Surrogate-model predictions

surrogate r2SCAN+rVV10 run on CsCl-type TbZn (111) on top of rhombohedral AlF3 (10-11) (remark: this method failed a lab check: work of separation) finished: ideal work of separation (W_sep) = 1.7 J/m2
surrogate r2SCAN+rVV10 run on cubic YPd3 (111) on top of orthorhombic Ni3B (010) finished: ideal work of separation (W_sep) = 3.8 J/m2
surrogate r2SCAN+rVV10 run on Pm-3m MgAg(111) on Fm-3m LaH2(111) finished: ideal work of separation (W_sep) = 1.4 J/m2
surrogate r2SCAN+rVV10 run on Au (001) in contact with RuO2 (100) (rutile structure) (remark: this method has passed no lab check, and failed one on pairs that react) finished: separation work = 1 J/m2
surrogate r2SCAN+rVV10 run on Co (0001) in contact with PtSi (210) (MnP structure) (remark: this method has passed no lab check, and failed one on pairs that react) finished: separation work = 2.9 J/m2
surrogate r2SCAN+rVV10 run on monoclinic Nb2Se3 (10-1) on top of rhombohedral HgIn (01-12) finished: ideal work of separation (W_sep) = 0.6 J/m2
surrogate r2SCAN+rVV10 run on Au (001) in contact with VSi2 (11−21) (C40 structure) (remark: this method has passed no lab check, and failed one on pairs that react) finished: separation work = 2.7 J/m2
surrogate r2SCAN+rVV10 run on tetragonal YB4 (001) on top of cubic YZn (100) finished: ideal work of separation (W_sep) = 5.7 J/m2
surrogate r2SCAN+rVV10 run on tetragonal Ti2N (110) on top of orthorhombic HfSi2 (001) finished: ideal work of separation (W_sep) = 4 J/m2
surrogate r2SCAN+rVV10 run on C2/m CuAl(001) on Amm2 BaTiO3(100) (remark: this method failed a lab check: work of separation) finished: ideal work of separation (W_sep) = 2.3 J/m2
surrogate r2SCAN+rVV10 run on Fm-3m BaO(100) on F-43m BeTe(110) finished: ideal work of separation (W_sep) = 0.3 J/m2
surrogate r2SCAN+rVV10 run on P63mc ZnO(0001)B on Fm-3m ZrO2(111) finished: ideal work of separation (W_sep) = 2 J/m2